compound & symmetry & theory & interband ε2 (1.25 eV) \\
\hline
Ta2MoTe6 & C2/m & ML-r2SCAN+rVV10 & 10.5 \\
Y4SnSeS2 & P2/m & ML-r²SCAN & 9.8 \\
La2ScRh4Cu3 & P-4m2 & ML-r²SCAN & 32.1 \\
SrZn2Ga5 & Immm & ML-r²SCAN & 54.2 \\
AgUPSe & R3m & ML-r²SCAN & 7.7 \\
V2W4Mo3 & P-3m1 & ML-r²SCAN & 36.2 \\
Nb2Au2C & P-3m1 & ML-r²SCAN & 33.2 \\
In5IrAu4 & P4/mmm & ML-r²SCAN & 30.7 \\
SbGaSn3 & P21/m & ML-r²SCAN & 55.2 \\
NiCu2Zn5 & I4/mmm & ML-r²SCAN & 7.5 \\
CoPd & Pm-3n & ML-r²SCAN & 33.0 \\
ScAl3Pt2 & P4/mmm & ML-r²SCAN & 22.0 \\
Ca2Mn2SiNi2 & I-4m2 & ML-r²SCAN & 23.0 \\
Ga6CuMoPd24 & I4/mmm & ML-r²SCAN & 46.3 \\
ScMg2Si3N6 & C2/m & ML-r²SCAN & 0.79 \\
CrIr & Pnma & ML-r²SCAN & 45.1 \\
IrCu5 & Cmmm & ML-r²SCAN & 34.9 \\
V2CoRu & P4/mmm & ML-r²SCAN & 33.3 \\
Zn2In21Ag14Bi3 & P-43m & ML-r²SCAN & 52.4 \\
LaAu2Ga2 & I4/mmm & ML-r²SCAN & 22.6 \\
La24Y16Zn3Ni2B10 & C2 & ML-r²SCAN & 33.0 \\
Sr2ZnGeN & P21/m & ML-r2SCAN+rVV10 & 5.12 \\
ZrCoIn5 & P4/mmm & ML-r²SCAN & 21.8 \\
MgAuAl & Pnma & ML-r²SCAN & 32.6 \\